Machine-learning estimates for real and hypothetical materials (not simulated directly).

Compound, Symmetry, Case, Theory, Remark, (0/1-) CTL above the VBM [eV]
GeSe₂, "P2₁/c, No. 14", nickel dopant on a germanium site, ML-HSE, further charges may be stable, 0.8